Estimates from a network trained on simulations for known or invented materials:

Calculations on P42/mnm NiF2(100) on I-42d CuAlSe2(101), fit 2 with ML-r2SCAN+rVV10 with HSE06 band edges yield a valence band offset Ev(film) − Ev(substrate) of -3.27 eV.
Calculations on Pnma BaCu2S2(001)/Fm-3m MgO(100) with ML-r2SCAN+rVV10 with HSE06 band edges yield a valence band offset Ev(film) − Ev(substrate) of 2.13 eV.
With ML-r2SCAN+rVV10 with HSE06 band edges, we obtain for F-43m ScNiSb(100) on P-3m1 CaMg2As2(0001) a valence band offset Ev(film) − Ev(substrate) of 0.99 eV.
With ML-r2SCAN+rVV10 with HSE06 band edges, we obtain for P4/nmm SnO(001)/I4/mmm Ba2ZrO4(110) a valence band offset Ev(film) − Ev(substrate) of 2.38 eV.
Calculations on P-31m SrSb2O6(10-12)/F-43m BeSe(110) with ML-r2SCAN+rVV10 with HSE06 band edges yield a valence band offset Ev(film) − Ev(substrate) of -3.33 eV.
Calculations on F-43m InSb(111)A/Fd-3m Ge(111), fit 3 with ML-r2SCAN+rVV10 with HSE06 band edges yield a valence band offset Ev(film) − Ev(substrate) of -0.17 eV.
With ML-r2SCAN+rVV10 with HSE06 band edges, we obtain for Fm-3m KF(100)/Pnma SrCaSi(001), fit 2 a valence band offset Ev(film) − Ev(substrate) of -6.83 eV.
Calculations on Cc Cu2GeS3(010)/P31c Si3N4(10-10) with ML-r2SCAN+rVV10 with HSE06 band edges yield a valence band offset Ev(film) − Ev(substrate) of 1.40 eV.
With ML-r2SCAN+rVV10 with HSE06 band edges, we obtain for I4/mmm Ba4As2O(101)/R-3m NaScO2(0001) a valence band offset Ev(film) − Ev(substrate) of 3.14 eV.
Calculations on I4/mmm CaO2(001)/P4mm BaTiO3(110), fit 3 with ML-r2SCAN+rVV10 with HSE06 band edges yield a valence band offset Ev(film) − Ev(substrate) of 0.45 eV.
Calculations on F-43m BeS(110)/P42/mnm MgF2(100) with ML-r2SCAN+rVV10 with HSE06 band edges yield a valence band offset Ev(film) − Ev(substrate) of 5.26 eV.
With ML-r2SCAN+rVV10 with HSE06 band edges, we obtain for Fm-3m LiBr(100) on F-43m BP(110) a valence band offset Ev(film) − Ev(substrate) of -1.90 eV.